Every entry in this file is a machine-learned estimate of what the listed functional would return, not a calculated or measured result. Some random noise has been added.

The ML-r2SCAN result for the segregation energy (negative when the best interface site is more stable than a site inside the semiconductor) of amorphous Al0.8Y0.2O1.5 on Ge(001) with the Ga-on-Ge substitution at the interface (remark: an idealized interface; a learned potential made the glass) is -0.3 eV.
Entry for Cl occupying one O site directly beside Be substituting for Zn in wurtzite ZnO: ML-HSE06 pairing energy (isolated neutral defects minus neutral pair, positive if bound) = 1.1 eV.
The ML-HSE06 functional places the association energy (energy released on pairing, with all species neutral) for a complex of the N-on-O substitution and substitutional Sr on the Zn site at nearest-neighbour separation in ZnO at -0.13 eV.
With ML-r2SCAN, the energy of segregation (dopant at the optimal interface site minus dopant in the semiconductor) for Ga on the Ge sublattice in the interfacial region of Yb3Ge5/Ge(001) (remark: an idealized interface) is -0.61 eV.
ML-r2SCAN+rVV10 relaxed separation work (lower of the values for leaving the impurity on the film or on the substrate) for RuAl(110) in contact with ScB2(10-11) (aluminium diboride structure) across an interface containing S at a dose of 2.4e14 cm^-2 (remark: this method has passed no lab check, and failed one on pairs that react): 1.8 J/m2.
Our ML-r2SCAN estimate of the relaxed work of separation (cost per unit area of detaching the film, with the impurity on the more favourable face) for rhombohedral MoB2-type MoB2(10-14) covered first with F at an areal density of 2.1 nm^-2 and then with Sn(100) (remark: not checked against measurements) is 1.1 J/m².
Evaluating the defect binding energy (pair and separate parts all uncharged, positive means bound) for interstitial C directly beside Be occupying one B site in cubic BN with ML-HSE06 gives 1.9 eV.
For the binding energy (neutral pair relative to its separate neutral parts, positive if bound) of the 1NN complex of the Bi_O substitutional defect with the W_Ce substitutional defect in CeO2 (Fm-3m), ML-HSE06 yields about 1.1 eV.
With the ML-r2SCAN functional, the interfacial segregation energy (energy at the preferred interface site, taking the semiconductor interior as zero) for a substitutional P atom at the buried interface of Y2In-covered Si(111) (remark: an idealized interface) works out to -0.6 eV.
Question: For substitutional Sb at an interface site in the V3Pt (relaxed from COD 1538794)/Si(111) stack (remark: an idealized interface), what is the segregation energy (negative when the best interface site is more stable than a site inside the semiconductor) in ML-r2SCAN? Answer: about -0.80 eV.
ML-r2SCAN | N on a host lattice site at the interface of Si(001) with an overlayer of YGe (remark: an idealized interface) | dopant segregation energy (best interface site relative to the semiconductor interior, negative if the interface is preferred) | -2.1 eV
In the case of a single Ru interstitial and the Li_Ge substitutional defect in adjacent positions in the SiGe (F-43m) lattice, the complex binding energy (sum of the two neutral formation energies minus that of the neutral pair) from ML-HSE06 is 2.3 eV.
For the best-site segregation energy of the F interstitial placed at the Pt2Si-on-Si(110) interface (remark: an idealized interface), ML-r2SCAN yields -0.63 eV.
The ML-HSE06 result for the defect-pair binding energy of the nearest-neighbour pair of As at a site normally held by O and a single N atom replacing O in monoclinic ZrO2 (remark: all defects neutral) is 0.39 eV.
Q: What is the ML-HSE06 binding energy (cost of moving the two defects far apart, all species neutral) for the C_As substitutional defect and the F_As substitutional defect on neighbouring sites in InGaAs2 (P-4m2)? A: 0.84 eV.
At the ML-HSE06 level, the sequential binding energy (energy with which the preformed neutral cluster holds one further neutral interstitial) for the vacancy-centred Sb3V cluster in silicon after capturing an interstitial Ru atom is 2.13 eV.
